Estimates from a network trained on simulations for possibly hypothetical materials (not calculations):

| formula | space group | case | theory | formation energy [eV] |
|---|---|---|---|---|
| Y6Hf4Sn3S8O15 | P2/m | neutral Hf vacancy, Hf-rich | ML-r²SCAN | 12.51 |